Machine-learning estimates, not calculations

| Compound | Theory | Remark | Result |
|---|---|---|---|
| SrCO3(101) covered by HfSi(210) | ML-r²SCAN+rVV10 | this method failed a lab check: work of separation | ideal work of separation (W_sep) 0.95 J/m^2 |
| Cu2ZnGeS4(001) covered by HfC(100) | ML-r²SCAN+rVV10 | this method failed a lab check: work of separation | ideal work of separation (W_sep) 1.2 J/m^2 |
| Cmcm TaB(111) on I4/mcm BaTe2(101) | ML-r²SCAN+rVV10 | this method failed a lab check: work of separation | ideal work of separation (W_sep) 1.84 J/m^2 |
| TiB(101) covered by AlTi4N3(0001) | ML-r²SCAN+rVV10 | - | ideal work of separation (W_sep) 4.59 J/m^2 |
| HfSi(210) (FeB type) with a Sr(111) overlayer | ML-r²SCAN+rVV10 | this method has passed no lab check, and failed one on pairs that react | separation work 1.6 J/m^2 |
| PbSe(100) covered by MgF2(100) | ML-r²SCAN+rVV10 | - | ideal work of separation (W_sep) 0.24 J/m^2 |
| CaMg2N2(10-11) covered by Y2C3(110) | ML-r²SCAN+rVV10 | this method failed a lab check: work of separation | ideal work of separation (W_sep) 1.53 J/m^2 |
| Pm-3m Po(100) on P63/mmc Mg(0001) | ML-r²SCAN+rVV10 | - | ideal work of separation (W_sep) 0.9 J/m^2 |
| BiO2(111) covered by CaWO4(112) | ML-r²SCAN+rVV10 | - | ideal work of separation (W_sep) 1.22 J/m^2 |
| TiS2(0001) covered by LaH2(111) | ML-r²SCAN+rVV10 | this method failed a lab check: work of separation | ideal work of separation (W_sep) 2.01 J/m^2 |
| Sr2B2O5(100) covered by SiGe(110) | ML-r²SCAN+rVV10 | - | ideal work of separation (W_sep) 0.93 J/m^2 |
| VSi2(0001) (C40 type) with a V(110) overlayer | ML-r²SCAN+rVV10 | this method has passed no lab check, and failed one on pairs that react | separation work 5.09 J/m^2 |
| ZrSi2(010) covered by TaN(10-10) (P-6m2) | ML-r²SCAN+rVV10 | - | ideal work of separation (W_sep) 2.86 J/m^2 |
| TlAgTe(100) covered by CaGa2As2(10-14) | ML-r²SCAN+rVV10 | - | ideal work of separation (W_sep) 0.64 J/m^2 |
| InS(010) covered by Xe(110) | ML-r²SCAN+rVV10 | - | ideal work of separation (W_sep) 0.16 J/m^2 |
| SrZnO2(001) covered by Re(10-10) | ML-r²SCAN+rVV10 | this method failed a lab check: work of separation | ideal work of separation (W_sep) 1.92 J/m^2 |